{"formula": "LaPb3(100) (Pm-3m) on top of calcium telluride (100) (Fm-3m)", "xc": "ML-r2SCAN+rVV10", "remark": "this method failed a lab check", "work of separation [J/m²]": 0.71}
{"formula": "scandium monosulfide (100) (Fm-3m) on top of YAG(110) (Ia-3d)", "xc": "ML-r2SCAN+rVV10", "remark": "this method failed a lab check", "work of separation [J/m²]": 1.47}
{"formula": "I-4 Ni3P(110) on R-3c Al2O3(0001)", "xc": "ML-r2SCAN+rVV10", "remark": "this method failed a lab check", "work of separation [J/m²]": 1.33}
{"formula": "tungsten disilicide (001) (I4/mmm) on top of scandium monosilicide (010) (Cmcm)", "xc": "ML-r2SCAN+rVV10", "remark": "this method failed a lab check", "work of separation [J/m²]": 2.78}
{"formula": "Cu2MgSiS4(010) (Pmn2_1) on top of tungsten(110) (Im-3m)", "xc": "ML-r2SCAN+rVV10", "remark": "this method failed a lab check", "work of separation [J/m²]": 2.05}
{"formula": "boron arsenide (110) (F-43m) on top of cadmium sulfide (10-10) (P6_3mc)", "xc": "ML-r2SCAN+rVV10", "remark": "this method failed a lab check", "work of separation [J/m²]": 0.68}
{"formula": "germanium telluride (11-20) (R3m) on top of SrN2O6(111) (Pa-3)", "xc": "ML-r2SCAN+rVV10", "remark": "this method failed a lab check", "work of separation [J/m²]": 0.20}
{"formula": "P-4m2 InGaAs2(100) [zincblende (110)] on P42/ncm AuI(001)", "xc": "ML-r2SCAN+rVV10", "remark": "this method failed a lab check", "work of separation [J/m²]": 0.23}
{"formula": "argon(110) (Fm-3m) on top of SrCuAs(0001) (P6_3/mmc), fit 3", "xc": "ML-r2SCAN+rVV10", "remark": "this method failed a lab check", "work of separation [J/m²]": 0.25}
{"formula": "copper aluminum ditelluride (110) (I-42d) on top of hafnium triselenide (101) (P2_1/m), fit 2", "xc": "ML-r2SCAN+rVV10", "remark": "this method failed a lab check", "work of separation [J/m²]": 0.35}
{"formula": "calcium telluride (100) (Fm-3m) on top of silica(10-10) (P3_221)", "xc": "ML-r2SCAN+rVV10", "remark": "this method failed a lab check", "work of separation [J/m²]": 1.40}
{"formula": "indium antimonide (110) (F-43m) on top of V3Sb(110) (Pm-3n)", "xc": "ML-r2SCAN+rVV10", "remark": "this method failed a lab check", "work of separation [J/m²]": 3.16}
{"formula": "bismuth selenide (0001) (R-3m) on top of Cu6Sn5(110) (C2/c)", "xc": "ML-r2SCAN+rVV10", "remark": "this method failed a lab check", "work of separation [J/m²]": 0.75}
{"formula": "SiC2N4(111) (Pn-3m) on top of Sr2Nb5O9(001) (P4/mmm)", "xc": "ML-r2SCAN+rVV10", "remark": "this method failed a lab check", "work of separation [J/m²]": 1.43}
{"formula": "I41/amd YSi2(001) on F-43m BN(110)", "xc": "ML-r2SCAN+rVV10", "remark": "this method failed a lab check", "work of separation [J/m²]": 0.80}
{"formula": "xenon(110) (Fm-3m) on top of magnesium sulfide (100) (Fm-3m)", "xc": "ML-r2SCAN+rVV10", "remark": "this method failed a lab check", "work of separation [J/m²]": 0.13}